* fcc scandium, Al as a dilute alloying solute: ML-DFT-r2SCAN solution energy relative to the elemental solute -1.02 eV
* Y4RhAg (space group F-43m), (100) surface: ML-DFT-r2SCAN γ_surf 1.18 J/m^2
* triclinic C26H31AsO4 (space group P1, triclinic): ML-DFT-HSE06 predicted Eg 4.46 eV
* amorphous Se-Si-Ge (22 at.% Si and 21 at.% Ge, balance Se): ML-r²SCAN+rVV10 (remark: a learned potential made the glass) formation energy per atom (E_form) -0.26 eV per atom
* amorphous scandium silicon aluminum oxide (Si/(Sc+Si+Al) = 0.18, Al/(Sc+Si+Al) = 0.17): ML-DFT-r2SCAN (remark: a learned potential made the glass) formation energy per atom (ΔEf) -3.41 eV per atom
* amorphous AlScON (35.7 at.% Al, 6.3 at.% Sc, 48.2 at.% O and 9.9 at.% N): ML-DFT-r2SCAN (remark: a learned potential made the glass) static relative permittivity εr 10.4
* film of KMgH3(110) on Ta3N5(001): ML-r²SCAN+rVV10 with HSE06 band edges barrier height for holes going from KMgH3 to Ta3N5 -0.48 eV
* interface of InAs0.625P0.375 with AlAs0.375Sb0.625, coherently strained to (001)-oriented InAs: ML-HSE06 + SOC (remark: this method failed a lab check) barrier height for holes going from InAs0.625P0.375 to AlAs0.375Sb0.625 -0.17 eV
* cubic zinc molybdenum oxide ZnMo2O7 (space group Pa-3, cubic): ML-DFT-r2SCAN (remark: without LO-TO splitting) ω_max(Γ) 1028 cm^-1
* Im-3m Na(110) on Pm-3m TlCl(100): ML-r²SCAN+rVV10 (remark: this method failed a lab check) W_sep 0.42 J/m^2
* (100)-oriented orthorhombic scandium tantalum iron nitride Sc6Ta5Fe3N16 surface (space group Amm2, orthorhombic): ML-DFT-PBEsol γ_surf 1.71 J/m^2
* film of In4Se3(010) on BaMg2Sb2(0001): ML-r²SCAN+rVV10 with HSE06 band edges barrier height for holes going from In4Se3 to BaMg2Sb2 -0.17 eV
* monoclinic barium titanium chromium telluride BaTi2Cr3Te8 (space group Cm, monoclinic): ML-r²SCAN+rVV10 K0 42.9 GPa
* AgScO2 (space group P3121): ML-DFT-HSE06 predicted Eg 3.03 eV
* Lu3Si5 on diamond(111): ML-DFT-r2SCAN areal energy density of the interface 2.75 J/m^2
* TaS2 on Si(100), with interfacial Zr: ML-DFT-r2SCAN areal energy density of the interface 0.30 J/m^2